{"compound": "Ca₂CuP₃Zn₂", "space_group": "No. 194", "system": "sulfur at the phosphorus position (SP), under the most favorable growth conditions for the defect", "method": "ML-r²SCAN with HSE06 band edges", "remark": "further charges may be stable", "defect formation energy ΔH_D,q (q = -1, E_F = E_V) [eV]": 2.9}